{"compound": "Li6Nb14Al2ZnSnO44", "space_group": "P1, #1", "method": "ML-HSE06", "predicted minimum direct band gap [eV]": 4.4}
{"compound": "Mn15Si5S16O24", "space_group": "P-1, #2", "method": "ML-HSE06", "predicted minimum direct band gap [eV]": 1.7}
{"compound": "Cu2Mg3As6TeO24", "space_group": "P1, #1", "method": "ML-HSE06", "predicted minimum direct band gap [eV]": 1.9}
{"compound": "K2TaO2F3", "space_group": "Pnma, #62", "method": "ML-HSE06", "predicted minimum direct band gap [eV]": 5.6}
{"compound": "BaAlIO6", "space_group": "P312", "method": "ML-r2SCAN", "predicted minimum direct band gap [eV]": 3.7}
{"compound": "CuAc2Cl8", "space_group": "C2/m, #12", "method": "ML-r2SCAN+U+rVV10", "predicted minimum direct band gap [eV]": 1.6}
{"compound": "Sr2Ni(PO4)2", "space_group": "P21/c, #14", "method": "ML-r2SCAN+U", "predicted minimum direct band gap [eV]": 4.3}
{"compound": "Mn13O16(AsO4)2", "space_group": "I212121, #24", "method": "ML-r2SCAN+U", "predicted minimum direct band gap [eV]": 0.5}
{"compound": "Na3CePu2Te6", "space_group": "C2/m, #12", "method": "ML-r2SCAN+rVV10", "predicted minimum direct band gap [eV]": 0.5}
{"compound": "K4LiBr5", "space_group": "P1", "method": "ML-HSE06", "predicted minimum direct band gap [eV]": 5.4}
{"compound": "MnFeVF6", "space_group": "P312, #149", "method": "ML-r2SCAN+U", "predicted minimum direct band gap [eV]": 2.2}
{"compound": "Sr3AlSnPO9", "space_group": "P3c1, #158", "method": "ML-r2SCAN", "predicted minimum direct band gap [eV]": 3.2}
{"compound": "Cs3Cd2PbF9", "space_group": "P-3m1", "method": "ML-HSE06", "predicted minimum direct band gap [eV]": 5.6}
{"compound": "Rb3SF3Cl4", "space_group": "P3m1, #156", "method": "ML-r2SCAN+rVV10", "predicted minimum direct band gap [eV]": 3.3}
{"compound": "Te3P21SeN7", "space_group": "Pm, #6", "method": "ML-HSE06", "predicted minimum direct band gap [eV]": 1.4}
{"compound": "Si26P3N", "space_group": "P-4m2, #115", "method": "ML-HSE06", "predicted minimum direct band gap [eV]": 0.8}
{"compound": "BaSr3Si2", "space_group": "Pmn21", "method": "ML-HSE06", "predicted minimum direct band gap [eV]": 0.6}
{"compound": "Y3GaO6", "space_group": "R-3, #148", "method": "ML-r2SCAN+U", "predicted minimum direct band gap [eV]": 5.1}
{"compound": "RbGa(PO4)F", "space_group": "Pna21, #33", "method": "ML-HSE06", "predicted minimum direct band gap [eV]": 6.4}
{"compound": "YMnHBrF3", "space_group": "P2/m, #10", "method": "ML-HSE06", "predicted minimum direct band gap [eV]": 4.8}
{"compound": "Sr2Mg5Zn3Si6Ge4As20", "space_group": "Pc", "method": "ML-r2SCAN", "predicted minimum direct band gap [eV]": 1.0}
{"compound": "C30H26Co3O16", "space_group": "P-1", "method": "ML-r2SCAN+rVV10", "predicted minimum direct band gap [eV]": 1.2}
{"compound": "In5P3S3", "space_group": "Pmm2", "method": "ML-r2SCAN", "predicted minimum direct band gap [eV]": 1.1}
{"compound": "Ga6Si4O15", "space_group": "P3, #143", "method": "ML-HSE06", "predicted minimum direct band gap [eV]": 4.6}
{"compound": "Rb8H3Cl4F", "space_group": "R-3m, #166", "method": "ML-HSE06", "predicted minimum direct band gap [eV]": 4.8}
{"compound": "Ba2Sr4P3F3", "space_group": "R-3m", "method": "ML-HSEsol", "predicted minimum direct band gap [eV]": 2.0}
{"compound": "CoAlW2O8", "space_group": "P-1, #2", "method": "ML-HSE06", "predicted minimum direct band gap [eV]": 1.6}
{"compound": "LiSn3SbSe5", "space_group": "R3m, #160", "method": "ML-r2SCAN+rVV10", "predicted minimum direct band gap [eV]": 0.4}
{"compound": "Na2Ce(SbO4)2", "space_group": "I41/amd, #141", "method": "ML-HSE06", "predicted minimum direct band gap [eV]": 3.7}
{"compound": "NaAcWO4(SeO4)", "space_group": "I-4", "method": "ML-HSE06", "predicted minimum direct band gap [eV]": 5.7}
{"compound": "K(VO)2(PO4)2", "space_group": "Fdd2, #43", "method": "ML-HSE06", "predicted minimum direct band gap [eV]": 3.4}
{"compound": "Gd2Be2GeO7", "space_group": "P21", "method": "ML-r2SCAN", "predicted minimum direct band gap [eV]": 4.8}